Approximate values from a learned model for real and hypothetical materials.

We ran ML-r²SCAN on orthorhombic Sr12InC5 (No. 71) and found that its states at the Fermi level is 0.474 per eV per atom.
We ran ML-r²SCAN on cubic RuNiZnAl (No. 216) and found that its states at the Fermi level is 0.327 per eV per atom.
We ran ML-r²SCAN on orthorhombic Ti3Cu3Ga2 (No. 47) and found that its states at the Fermi level is 0.528 per eV per atom.
We ran ML-r²SCAN on orthorhombic Ca2La3Rh (No. 71) and found that its states at the Fermi level is 1.06 per eV per atom.
When cubic La3ZnCl3 (No. 214) is calculated with ML-r2SCAN+rVV10, the states at the Fermi level is 0.459 per eV per atom.
We ran ML-r²SCAN on monoclinic V2CuP (No. 11) and found that its states at the Fermi level is 0.382 per eV per atom.
We ran ML-r²SCAN on rhombohedral HfV3GaSbAu2 (No. 160) and found that its states at the Fermi level is 0.329 per eV per atom.
When orthorhombic Ca4PtPd3 (No. 25) is calculated with ML-r²SCAN, the states at the Fermi level is 0.238 per eV per atom.
We ran ML-r²SCAN on tetragonal MnNi2ZnF (No. 123) and found that its states at the Fermi level is 0.379 per eV per atom.
When CaIrAs (I41md) is calculated with ML-r²SCAN, the states at the Fermi level is 0.445 per eV per atom.
When orthorhombic CoPdSe3 (No. 36) is calculated with ML-r²SCAN, the states at the Fermi level is 0.473 per eV per atom.
When orthorhombic ZrPdAu (No. 71) is calculated with ML-r²SCAN, the states at the Fermi level is 0.398 per eV per atom.
When tetragonal AsGa3 (No. 139) is calculated with ML-r²SCAN, the states at the Fermi level is 0.319 per eV per atom.
When trigonal Ti8AlCr4Ga3 (No. 147) is calculated with ML-r²SCAN, the states at the Fermi level is 0.595 per eV per atom.
We ran ML-r²SCAN on cubic Ca3Ni4Sn4 (No. 217) and found that its states at the Fermi level is 0.526 per eV per atom.
When orthorhombic LiBa2AlSi2 (No. 72) is calculated with ML-r²SCAN, the states at the Fermi level is 0.079 per eV per atom.